Q: What does ML-r2SCAN with hybrid band edges give for an a-Ti0.9Si0.1O2 gate dielectric on GaN (remark: a learned potential made the glass; this method failed a lab check)?
A: The ΔE_c (barrier for electrons) is 0.78 eV.

Q: What does ML-r2SCAN+rVV10 with HSE06 band edges give for ZnF2 (100) covered by Ti (0001)?
A: The Schottky barrier height for electrons is 1.07 eV.

Q: What does ML-r2SCAN+rVV10 with HSE06 band edges give for the NiSi2 (110)/ZrNCl monolayer junction (remark: this method failed a lab check)?
A: The Schottky barrier height for electrons is 0.27 eV.

Task: estimate the ML-r2SCAN result for the (041) surface plane of IrMn5 (space group Cmmm, No. 65).
Answer: surface energy σ 1.98 J/m²

Task: estimate the ML-r2SCAN result for Zn3AgMg2 (space group Fmmm, No. 69).
Answer: free-carrier plasma frequency 7.11 eV

Q: What does ML-r2SCAN give for Na3SbWS8 (space group I222, No. 23) (remark: without LO-TO splitting)?
A: The highest optical phonon frequency at Γ is 487 cm^-1.

Q: What does ML-r2SCAN give for the (100) surface plane of V4Ga4Sr7BaO24 (space group P-4, No. 81)?
A: The surface energy σ is 1.06 J/m².

Task: estimate the ML-r2SCAN+rVV10 result for NiCs2As2 (space group Cmcm, No. 63).
Answer: bulk modulus B_0 22.8 GPa